Q: What does ML-r2SCAN+rVV10 give for Ca₄Se₃S [R3̄m]?
A: The mean electron mass is 0.4 m_e.